ML estimates for known or invented materials.

Calculations on the YbNbO₄ (110) surface in C2/c, #15 (from the bulk band edges) with ML-r2SCAN yield an ionization potential of 5.8 eV.